ML-r²SCAN+rVV10 predicts that Tl(0001)/YTaO$_4$(010) (M′-fergusonite structure) (remark: this method failed a lab check) has an ideal work of separation of 0.38 J/m2.
ML-DD-RSH-CAM predicts that Co$_{In}$ in rhombohedral InGaO$_3$ [R$\bar{3}$] (remark: further charges may be stable) has a (+/0) CTL above the VBM of 1.21 eV.
ML-r²SCAN on a learned potential's paths predicts that terbium diffusing interstitially in tetragonal TbSnGe [P4/mmm] (path: the easiest) has an E$_m$ of 0.63 eV.
ML-r²SCAN with hybrid band edges gives the interface between Ga$_2$Ti$_2$O$_7$ and GaN (remark: a learned potential made the glass; this method failed a lab check) a band offset CBM(Ga$_2$Ti$_2$O$_7$) − CBM(GaN) of 1.11 eV.
ML-r²SCAN+U predicts that a (110) slab of tetragonal K$_2$P$_3$O$_8$ [P4bm] (from the bulk band edges) has an ionisation energy of 6.34 eV.
ML-DFT (r2SCAN) predicts that cubic Ni$_4$BeSi$_7$ [P$\bar{4}$3m] has a plasma frequency of 5.61 eV.
ML-r²SCAN+rVV10 with HSE06 band edges gives a P2/c ScTaO$_4$(010)/P2$_1$2$_1$2$_1$ BeO$_2$H$_2$(001) heterostructure a band offset VBM(ScTaO$_4$) − VBM(BeO$_2$H$_2$) of 0.53 eV.
ML-r²SCAN+rVV10 predicts that the (110) surface of Cu2ZnTiSe4 [I-42m] has a surface energy γ of 0.55 J/m2.
ML-DFT (r2SCAN) predicts that Zn4Se3SO12 [Pbca] has an ε(0) of 8.1.
ML-r²SCAN+U gives triclinic Mg$_3$Mn$_5$O$_8$ [P1] an elastic shear modulus of 81 GPa.
ML-r²SCAN+rVV10 predicts that NaCa2Al4(CO3)4(OH)8Cl [P4/nmm] has an effective hole mass of 6.7 m_0.
ML-DFT (r2SCAN) predicts that the (100) surface of RaAg2HfS4 [I-42m] (from the bulk band edges) has an ionisation energy of 5.31 eV.
ML-r²SCAN+rVV10 gives single-layer ZrSe$_3$ contacted by ZrSiSe a W$_{ad}$ (unrelaxed) of 0.34 J/m2.
ML-DFT (r2SCAN) predicts that hexagonal Zr$_5$Pb$_2$B$_8$ [P$\bar{6}$m2] has a predicted energy band gap of 0.00 eV.
ML-r²SCAN+U predicts that monoclinic Ga$_4$Fe$_2$BiPO$_{12}$ [C2/c] has an electron band mass of 1.64 m_0.
ML-DFT (r2SCAN) gives HfGe/Ga$_2$AsSb(001) an interfacial energy per unit area (γ$_{int}$) of 0.71 J/m2.
ML-DFT (r2SCAN) gives orthorhombic Zn$_3$GaCu$_3$BIr [Immm] a plasma frequency of 4.73 eV.
ML-DFT (r2SCAN) predicts that monoclinic PdPtCu$_4$ [Cc] has a formation energy of -0.11 eV per atom.
ML-r²SCAN+U gives WGaSr2O6 [No. 14] (remark: without LO-TO splitting) a highest optical phonon frequency at Γ of 830 cm⁻¹.
ML-r²SCAN+rVV10 with HSE06 band edges predicts that single-layer ZrSe$_2$ contacted by Ti(10$\bar{1}$1) (remark: this method failed a lab check) has an n-type Schottky barrier height of 0.41 eV.
ML-r²SCAN+rVV10 with HSE06 band edges gives the tetragonal InGaAs2(112) [zincblende (110)]/tetragonal Cu2ZnGeS4(110) heterojunction, lattice match 2 a band offset VBM(InGaAs$_2$) − VBM(Cu$_2$ZnGeS$_4$) of 0.71 eV.
ML-r²SCAN with HSE06 band edges predicts that O$_{Se}$ in monoclinic Ag$_5$BiSe$_4$ [C2/m] (in the growth that favours it most) (remark: further charges may be stable) has a formation energy with the Fermi level at midgap of 1.07 eV.
ML-r²SCAN+rVV10 gives the Re_K–K_Re double antisite in monoclinic K$_2$Re$_3$Se$_6$ [C2/c] (charge: 0) an antisite pair formation energy (nearby sites) of 4.98 eV.
ML-hybrid DFT (HSE06) gives a (100) slab of monoclinic Cs$_4$MgBi$_2$ [P2$_1$/c] (from the bulk band edges) an ionisation energy of 2.12 eV.